Surrogate-model predictions (not calculations):

crystal	space group	case	functional	remark	result
anticotunnite cesium selenide	-	-	ML-r²SCAN+rVV10	without LO-TO splitting	highest-frequency Γ mode without LO–TO splitting 120 cm-1
Gd$_{10}$S$_{19}$	No. 86	S and Gd on each other's sites, charge: 0	ML-DFT-r2SCAN	-	formation energy of a close antisite pair 4.81 eV
BSc$_{3}$Se$_{6}$	No. 147	Vac$_\text{Se}$	ML-DD-RSH-CAM	further charges may be stable	donor level (+/0) above E$_{v}$ 1.88 eV
C$_{16}$LaNSi$_{18}$	No. 6	-	ML-DFT-r2SCAN	-	formation energy -0.28 eV per atom
KMo6S8	R-3	S migration by the interstitial mechanism, path: the easiest	ML-r²SCAN on a learned potential's paths	-	E$_{m}$ 0.67 eV
Ce$_{4}$Se$_{3}$Te$_{21}$Tl$_{36}$	No. 122	(101) surface	ML-r²SCAN+rVV10	-	VBM depth below vacuum 4.22 eV
CIrPt$_{2}$Zr$_{8}$	No. 10	-	ML-DFT-r2SCAN	-	ħω_p 2.62 eV
Hf$_{7}$O$_{16}$Zr	No. 1	Vac$_\text{Zr}$	ML-DFT-HSE06	further charges may be stable	acceptor level (0/-) above E$_{v}$ 1.56 eV